Estimated by a model fitted to DFT

LaGaO3(001)/ZnO(11-20) junction
functional: ML-estimated r²SCAN+rVV10
W_sep: 1.5 J/m²

BaAg5(11-21)/Ta2O5(100) junction
functional: ML-estimated r²SCAN+rVV10
remark: this method failed a lab check: work of separation
W_sep: 1 J/m²

I4/mmm In(101) on R-3m CuCrO2(01-12)
functional: ML-estimated r²SCAN+rVV10
remark: this method failed a lab check: work of separation
W_sep: 0.8 J/m²

Ti5Si3(10-10)/ScB2(11-20) junction
functional: ML-estimated r²SCAN+rVV10
W_sep: 3.9 J/m²

P-3m1 ZrTe2(0001) on I41md NbAs(001)
functional: ML-estimated r²SCAN+rVV10
W_sep: 2 J/m²

LiPb(11-20)/monoclinic Ga2O3(100) junction
functional: ML-estimated r²SCAN+rVV10
remark: this method failed a lab check: work of separation
W_sep: 0.7 J/m²

P4/nmm Ta2Se(001) on P42/mnm Bi2MgO6(110)
functional: ML-estimated r²SCAN+rVV10
remark: this method failed a lab check: work of separation
W_sep: 1.7 J/m²

ScGe(001)/TiSi(210) junction
functional: ML-estimated r²SCAN+rVV10
W_sep: 2 J/m²

Zr3AlN(001)/SrGa4(101) junction
functional: ML-estimated r²SCAN+rVV10
W_sep: 2.6 J/m²

Y2BiO2(001)/SnS2(0001) junction
functional: ML-estimated r²SCAN+rVV10
remark: this method failed a lab check: work of separation
W_sep: 2.8 J/m²

NiSi3P4(100)/SrSe(100) junction
functional: ML-estimated r²SCAN+rVV10
W_sep: 0.3 J/m²

Pna21 MgGeN2(010) on R-3m NaHF2(01-12)
functional: ML-estimated r²SCAN+rVV10
W_sep: 0.9 J/m²